Surrogate-model predictions

Within ML-predicted HSE06, the nearest-neighbour configuration of an extra Mn atom between lattice sites and one C atom in place of a host As atom in ZB GaAs is found to have a binding energy (positive if they attract) (C_As(-1) + Mn_i(+1) → C_As–Mn_i(0)) of 0.61 eV.